Estimates for ideal, clean interfaces

We ran ML-r2SCAN+rVV10 on the NiSi$_2$(111) [Fm-3m]/Cu$_2$CdGeS$_4$(010) [Pmn2$_1$] interface (remark: this method failed a lab check: work of separation) and found that its work of separation is 1.1 J/m².

We ran ML-r2SCAN+rVV10 on the WTe$_2$(001) [Pmn2$_1$]/ThSe(100) [Fm-3m] interface and found that its work of separation is 0.7 J/m².

We ran ML-r2SCAN+rVV10 on the ZnAl$_2$O$_4$(111) [Fd-3m]/Rb$_2$Se(111) [Fm-3m] interface and found that its work of separation is 1.8 J/m².

When the Rh(100) [Fm-3m]/AgAlSe$_2$(110) [I-42d] interface is calculated with ML-r2SCAN+rVV10 (remark: this method failed a lab check: work of separation), the work of separation is 2.6 J/m².

When the MgPd(110) [Pm-3m]/TiAl(101) [P4/mmm] interface is calculated with ML-r2SCAN+rVV10, the work of separation is 2.8 J/m².

We ran ML-r2SCAN+rVV10 on the Li(100) [Im-3m]/YPt$_2$(110) [Fd-3m] interface and found that its work of separation is 2.5 J/m².

We ran ML-r2SCAN+rVV10 on P63/mmc Ti(10-10) on R-3m Bi2Se3(0001) (remark: this method failed a lab check: work of separation) and found that its work of separation is 3.2 J/m².

When the Bi$_2$O$_2$Se(103) [I4/mmm]/NdOCl(001) [P4/nmm] interface is calculated with ML-r2SCAN+rVV10, the work of separation is 0.5 J/m².

When the ScRh$_3$(110) [Pm-3m]/SrTiO$_3$(110) [Pm-3m] interface is calculated with ML-r2SCAN+rVV10 (remark: this method failed a lab check: work of separation), the work of separation is 1.8 J/m².

When the β-NaFeO2-structured LiGaO$_2$(010)–Al(001) interface is calculated with ML-r2SCAN+rVV10 (remark: this method failed a lab check: a work of adhesion's change between two substrates), the work of separation is 1.7 J/m².

When P4/mmm Sr2Nb5O9(001) on Cmce LaOS(201) is calculated with ML-r2SCAN+rVV10 (remark: this method failed a lab check: work of separation), the work of separation is 1.2 J/m².

When the HfC(100) [Fm-3m]/TaS$_2$(0001) [P6$_3$/mmc] interface is calculated with ML-r2SCAN+rVV10, the work of separation is 1 J/m².

When the Ni$_3$Sn$_4$(100) [C2/m]/CaCrO$_4$(110) [I4$_1$/amd] interface is calculated with ML-r2SCAN+rVV10 (remark: this method failed a lab check: work of separation), the work of separation is 1.1 J/m².

We ran ML-r2SCAN+rVV10 on the TaIr$_3$(111) [Pm-3m]/Cr$_2$O$_3$(01-12) [R-3c] interface (remark: this method failed a lab check: work of separation) and found that its work of separation is 2.7 J/m².

We ran ML-r2SCAN+rVV10 on the CoSi$_2$(110) [Fm-3m]/Cu$_2$SnS$_3$(010) [Cc] interface (remark: this method failed a lab check: work of separation) and found that its work of separation is 2 J/m².

When W(110) on Sr2TiO4(001) (K2NiF4 structure) is calculated with ML-r2SCAN+rVV10 (remark: this method failed a lab check: a work of adhesion's change between two substrates), the work of separation is 1.4 J/m².